A fitted model's guesses for materials that may not exist (not calculations):

Calculations on a TaN(100) contact to single-layer α-In2Se3 (tetrahedral In down) with ML-r2SCAN+rVV10 yield a unrelaxed work of separation of 2.85 J/m².

Calculations on glassy W0.73Hf0.17Nb0.1O2.78 with ML-r2SCAN+rVV10 (remark: a learned potential made the glass) yield a Young's modulus of 43.4 GPa.

With ML-r2SCAN+rVV10, we obtain for a Ta2Se contact to single-layer ZrS2 a unrelaxed work of separation of 0.43 J/m².

Calculations on a (1 1 1) slab of NaHoCd2O4 (Cmmm) (from the bulk band edges) with ML-HSE06 (remark: 4f levels left out) yield an ionization energy of 5.41 eV.

With ML-r2SCAN+rVV10, we obtain for amorphous Ta34Y30Hf20Pt16 oxide (remark: a learned potential made the glass) a Young's modulus of 109 GPa.

With ML-r2SCAN with HSE06 band edges, we obtain for ScRe2 on Ge(001) (remark: this method failed a lab check) an electron barrier of 0.37 eV.

With ML-r2SCAN, we obtain for Ba8LiAl2 (C2/m) a formation energy of -0.06 eV/atom.

With ML-r2SCAN, we obtain for Ta3WZn4B4 (Pmm2) a predicted band gap of 0.00 eV.